# Values estimated by a neural network

[ML-r²SCAN+U] Ag11 O26 V6 (P-1, No. 2): C11 = 97 GPa
[ML-r2SCAN meta-GGA] La2 Pt2 Si1 (C2/c, No. 15): C11 = 147 GPa
[ML-r2SCAN meta-GGA] MgIrPtSi (Amm2): C11 = 305 GPa
[ML-r²SCAN+rVV10] La4 N2 O4 Pd2 Se1 Sr6 (Fm-3m, No. 225): C11 = 141 GPa
[ML-r2SCAN meta-GGA] In1 Mn1 Y3 (Cmcm, No. 63): C11 = 93 GPa
[ML-r²SCAN+U] Al2 Bi1 Cr1 Ga4 O12 (P4_2, No. 77): C11 = 345 GPa
[ML-r2SCAN meta-GGA] Cd2 Ge1 Mg1 O4 (Cmcm, No. 63): C11 = 149 GPa
[ML-r2SCAN meta-GGA] Er3 Ge2 Hf2 (C2/m, No. 12): C11 = 148 GPa